| Crystal | Symmetry | Case | Theory | Remark | Result |
|---|---|---|---|---|---|
| amorphous Ta0.7Sr0.3O2.05 on 4H-SiC | - | - | ML-r²SCAN with hybrid band edges | a learned potential made the glass; this method failed a lab check | electron injection barrier 0.3 eV |
| TiGa3/SiGe(001) Schottky junction | - | - | ML-r²SCAN with HSE06 band edges | this method failed a lab check | E_c − E_F at the interface 0.6 eV |
| TaSe2/PtTe2 monolayer contact | - | - | ML-r²SCAN+rVV10 | - | unrelaxed separation energy per unit area 0.3 J/m² |
| ZrO2(101) (P42/nmc) grown on Cu2MgSiS4(010) (Pmn21) | - | - | ML-r²SCAN+rVV10 | this method failed a lab check | work of separation per unit area 0.8 J/m² |
| ZrNb | Pmmn | - | ML-DFT (r2SCAN) | - | average linear thermal expansivity at T = 300 K 7 ppm/°C |
| MgGa2GeN4 | Pc | - | ML-DFT (r2SCAN) | - | formation energy -0.7 eV per atom |
| amorphous yttrium zinc hafnium oxide (Y0.76Zn0.2Hf0.04O1.42) | - | - | ML-r²SCAN+rVV10 | a learned potential made the glass | elastic modulus 110 GPa |
| MnZnGa | P4/nmm | Ga and Zn on each other's sites, charge: 0 | ML-DFT (r2SCAN) | - | swap energy ΔE_swap for two nearby atoms 0.1 eV |